Neither calculated nor measured, every value below is a machine-learned model's estimate of what the named method would find. Some random noise has been added.

System: a layer of Pt(111) on a substrate of PtCoO2(01-12) (delafossite structure) with 3.9e14 Cl atoms per square centimetre sandwiched between them (remark: not checked against measurements); functional: ML-predicted r2SCAN; work of separation (relaxed separated slabs minus the joined interface, per unit area, with the impurity on its preferred side): 0.58 J m-2.
Note that the ML-predicted r2SCAN dopant segregation energy (best interface site relative to the semiconductor interior, negative if the interface is preferred) for an extra Pd atom between lattice sites at the boundary between Si(110) and a film of NiP3 (remark: an idealized interface) is -1.20 eV.
Estimated cumulative binding energy for a monovacancy with three Mg and one Sb substituted in its first shell in diamond cubic Si (Fd-3m) (remark: all defects neutral) (ML-predicted HSE06): 6.42 eV.
Density functional theory with ML-predicted r²SCAN+rVV10 puts the relaxed work of adhesion for an overlayer of Bi(0001) on Al2O3(0001) (corundum structure) with 2.2e14 Ti atoms per square centimetre at the buried interface (remark: this method failed a lab check: a work of adhesion's change between two substrates) at about 1.1 J m-2.
For RuSi(110) (caesium chloride structure) covered first with 9.6 atoms of S per square nanometre and then with Os(0001) (remark: this method has passed no lab check, and failed one on pairs that react), we find the ML-predicted r²SCAN+rVV10 work of separation (relaxed separated slabs minus the joined interface, per unit area, with the impurity on its preferred side) to be about 0.8 J m-2.
The ML-predicted HSE06 prediction for the pair binding energy for neutral pair from neutral constituents (energy released on pairing) of a zinc–molybdenum defect pair (Zn$_\text{i}$–Mo$_\text{i}$) in GaSb-I is 0.36 eV.
If ML-predicted r2SCAN is used for V(110) deposited over Mn at 5.1 atoms per nm² on Zr-terminated Zr2SnC(0001) (211 MAX structure) (remark: not checked against measurements), the resulting work of separation (relaxed separated slabs minus the joined interface, per unit area, with the impurity on its preferred side) is 3.6 J m-2.
